According to ML-HSE06+SOC, Hg₀.₄₃₇₅Cd₀.₁₈₇₅Mg₀.₃₇₅Te/Zn₀.₃₇₅Cd₀.₅₆₂₅Mg₀.₀₆₂₅Te, coherently strained to (110)-oriented CdTe (remark: this method failed a lab check) has a conduction-band edge of Zn₀.₃₇₅Cd₀.₅₆₂₅Mg₀.₀₆₂₅Te above that of Hg₀.₄₃₇₅Cd₀.₁₈₇₅Mg₀.₃₇₅Te of 0.31 eV.
At the ML-DFT (r2SCAN) level, the (105) facet of nickel titanium antimonide NiTiSb₂ (I4₁/amd) shows a surface formation energy of 0.76 J/m².
According to ML-r2SCAN+rVV10, 1L-MoSSe (Se side down)/TiS₂ has a rigid work of separation of 0.30 J/m².
At the ML-r2SCAN+rVV10 with HSE06 band edges level, TiAl(101) on NaCl(110) (rock salt structure) shows an n-SBH of 1.69 eV.